Surrogate-model predictions

crystal; functional; remark; work of separation (WoS) [J m-2]
HfW₂(111) [Fd-3m] on a CoB(001) [Pnma] substrate; estimated r²SCAN+rVV10; -; 6.1
Ti(10-10) [P6₃/mmc] on a FeNi(100) [P4/mmm] substrate; estimated r²SCAN+rVV10; -; 4.6
MgAu(111) [Pm-3m] on a Ni(100) [Fm-3m] substrate; estimated r²SCAN+rVV10; -; 3
HoMg(110) [Pm-3m] on a LaAlO₃(10-14) [R-3c] substrate; estimated r²SCAN+rVV10; this method failed a lab check: work of separation; 2.4
YSi₂(11-20) [P6/mmm] on a ZrO₂(101) [P4₂/nmc] substrate; estimated r²SCAN+rVV10; this method failed a lab check: work of separation; 0.9
SrPd₂(100) [Fd-3m] on a KCuO₂(010) [Cmcm] substrate; estimated r²SCAN+rVV10; this method failed a lab check: work of separation; 1.3
ZnO(0001)B [P6₃mc] on a Rb₂S(111) [Fm-3m] substrate; estimated r²SCAN+rVV10; -; 1.5
FePt(101) [P4/mmm] on a ScGe₂(001) [Cmcm] substrate; estimated r²SCAN+rVV10; -; 2.9